crystal, theory, result
1L PbI2 in contact with PdBi2, ML-r²SCAN+rVV10, W_ad (unrelaxed) 0.2 J/m²
"cubic Mg2Ge(110) on tetragonal BaS3(001), lattice match 2", ML-r²SCAN+rVV10 with HSE06 band edges, valence band lineup (Mg2Ge measured from BaS3) 1.8 eV